Machine-learning estimates, not calculations

ML-predicted r2SCAN+rVV10 gives Ca3Ti2O7(100) [Cmc21] covered by Ni3S2(10-11) [R32] (remark: this method failed a lab check: work of separation) an interface separation energy of 1.14 J/m^2.
ML-predicted r2SCAN+rVV10 gives P21/m MoTe2(001) on Fm-3m Ni(100) an interface separation energy of 1.7 J/m^2.